ML estimates for possibly hypothetical materials (not calculations).

the lead titanate/PbHfₓTi₁₋ₓO₃ (x = 0.5) interface on AgTaO₃(001) was studied in an ML model of a dielectric-dependent hybrid+SOC (remark: this method failed a lab check), where its hole barrier from the first layer into the second equals 0.08 eV.